1. monoclinic SrSiO$_3$(10$\bar{1}$)/trigonal Tm$_2$O$_2$S(0001) stack: ML-r²SCAN+rVV10 (remark: this method failed a lab check) work of separation 0.8 J/m²
2. Hf$_4$LiN$_2$ in Cmcm, neutral v$_\text{N}$ center, N-rich: ML-r2SCAN defect formation energy 4.3 eV
3. cadmium diphosphide in P4$_3$2$_1$2, Pd$_\text{P}$ center: ML-r²SCAN with HSE06 band edges (remark: further charges may be stable) transition level above valence band (0/-1) 1.1 eV
4. W$_2$B$_3$ in I4/mmm: ML-r2SCAN energy of formation -0.2 eV per atom
5. ordered Pt$_3$In$_{0.5}$Al$_{0.5}$ in P4/mmm: ML-r2SCAN predicted band gap 0.0 eV
6. Ta$_{0.68}$Ba$_{0.32}$O$_{2.02}$ glass: ML-r²SCAN+rVV10 (remark: a learned potential made the glass) Young's modulus 64 GPa
7. ZnSb$_2$S$_4$ in Pnma, (001) surface: ML-r2SCAN ionization potential 5.9 eV
8. Cr2Ga9Al in P4/mmm: ML-r2SCAN bulk modulus 76 GPa
9. niobium in Im$\bar{3}$m, dilute Au impurity: ML-r2SCAN heat of solution from its element -0.7 eV
10. amorphous Sb90Al10 oxide: ML-r²SCAN with HSE06's shift (remark: a learned potential made the glass; this method failed a lab check) predicted Tauc gap 3.0 eV
11. La$_{0.5}$Al$_{0.33}$Zr$_{0.17}$O$_{1.585}$ glass: ML-r²SCAN+rVV10 (remark: a learned potential made the glass) Young's modulus 97 GPa
12. Zn$_{0.55}$Ga$_{0.36}$W$_{0.09}$O$_{1.36}$ glass: ML-r²SCAN+rVV10 (remark: a learned potential made the glass) formation energy -1.8 eV/atom
13. Y$_7$Ni$_3$ in Pnma: ML-r2SCAN shear modulus 19 GPa
14. Pt(110)/monolayer GaS contact: ML-r²SCAN+rVV10 unrelaxed work of separation 1.3 J/m²
15. NbReCo in Imma: ML-r2SCAN predicted band gap 0.0 eV
16. tetragonal MnPt(101)/orthorhombic Y$_3$TaO$_7$(110) stack: ML-r²SCAN+rVV10 (remark: this method failed a lab check) work of separation 1.6 J/m²
17. amorphous SiO$_2$/HfO$_2$ with a mixed-oxide dipole layer (50% Pm, 50% Y, 3.6×10¹⁴ cations/cm²): ML-r2SCAN (remark: a learned potential made the glass; this method failed a lab check; the HfO2 is largely crystalline) threshold shift -0.48 V
18. CoAl(110) on B-ended MgB$_2$(10$\bar{1}$4) (aluminium diboride type): ML-r²SCAN+rVV10 (remark: this method failed a lab check) work of separation 2.8 J/m²
19. amorphous As25La13Se62: ML-r²SCAN+D3 (remark: a learned potential made the glass) predicted gap without tail states 1.7 eV
20. TiAgGa in P6$_3$/mmc, (0001) surface: ML-BEEF-vdW, on RPBE's structures adsorption energy of CO by BEEF-vdW -1.4 eV
21. amorphous Co43Al28Ta29 oxide: ML-r²SCAN+rVV10 (remark: a learned potential made the glass) density 6.0 g/cm³
22. NiAl(110) on LaGaO$_3$(010) (orthorhombic perovskite type): ML-r²SCAN+rVV10 (remark: this method failed a lab check) work of separation 2.2 J/m²
23. PdTe$_2$ on an O-terminated diamond(100) substrate: ML-r2SCAN interface energy -1.0 J/m²
24. LaSi on BeTe(110): ML-r2SCAN interface energy -0.9 J/m²